ML-r2SCAN+rVV10 with HSE06 band edges predicts that P3121 IrGe4(10-11) on Fm-3m LiI(100) (remark: this method failed a lab check) has an electron barrier of 2.8 eV. ML-r2SCAN+rVV10 with HSE06 band edges predicts that the Rh(100) (Fm-3m)/CdSe(100) (F-43m) interface (remark: this method failed a lab check) has an electron barrier of 0.6 eV. ML-r2SCAN+rVV10 with HSE06 band edges predicts that the Co2Si(001) (Pnma)/AgAlTe2(101) (I-42d) interface (remark: this method failed a lab check) has an electron barrier of 1.2 eV. ML-r2SCAN+rVV10 with HSE06 band edges gives the ZrC(100) (Fm-3m)/Se(10-10) (P3121) interface (remark: this method failed a lab check) an electron barrier of 1.1 eV. ML-r2SCAN+rVV10 with HSE06 band edges predicts that the CuAl(001) (C2/m)/CaGa2As2(11-20) (R-3m) interface (remark: this method failed a lab check) has an electron barrier of 0.8 eV. ML-r2SCAN+rVV10 with HSE06 band edges predicts that the YPd3(100) (Pm-3m)/Bi2O2Te(101) (I4/mmm) interface (remark: this method failed a lab check) has an electron barrier of -0.6 eV. ML-r2SCAN+rVV10 with HSE06 band edges gives Fm-3m Pt(100) on P-43m Cu3VS4(100), fit 2 (remark: this method failed a lab check) an electron barrier of 0.8 eV. ML-r2SCAN+rVV10 with HSE06 band edges predicts that the Cu3Al(100) (Pmmn)/Ca2SnO4(010) (Pbam) interface (remark: this method failed a lab check) has an electron barrier of 1.1 eV. ML-r2SCAN+rVV10 with HSE06 band edges gives Pnma PtSi(011) on P63mc GaN(0001)A (remark: this method failed a lab check) an electron barrier of 1.0 eV. ML-r2SCAN+rVV10 with HSE06 band edges predicts that Fm-3m Pd(110) on R3c Ag3AsSe3(11-20) (remark: this method failed a lab check) has an electron barrier of 1.1 eV. ML-r2SCAN+rVV10 with HSE06 band edges gives the MnSb(10-10) (P63/mmc)/Ba3P2O8(0001) (R-3m) interface (remark: this method failed a lab check) an electron barrier of 5.3 eV. ML-r2SCAN+rVV10 with HSE06 band edges gives the Nb5Se4(110) (I4/m)/Bi2OS2(001) (P4/nmm) interface (remark: this method failed a lab check) an electron barrier of -0.4 eV. ML-r2SCAN+rVV10 with HSE06 band edges gives the Rh(100) (Fm-3m)/LiNbO3(11-20) (R3c) interface (remark: this method failed a lab check) an electron barrier of 1.4 eV. ML-r2SCAN+rVV10 with HSE06 band edges predicts that Fm-3m Ag(111) on P63mc AlN(10-10) (remark: this method failed a lab check) has an electron barrier of 3.1 eV. ML-r2SCAN+rVV10 with HSE06 band edges gives the W5Si3(101) (I4/mcm)/MgSb2O6(101) (P42/mnm) interface (remark: this method failed a lab check) an electron barrier of 0.0 eV. ML-r2SCAN+rVV10 with HSE06 band edges gives the Cu3Ge(001) (Pmmn)/Gd3BiO3(100) (C2/m) interface (remark: this method failed a lab check; 4f levels left out) an electron barrier of 1.0 eV.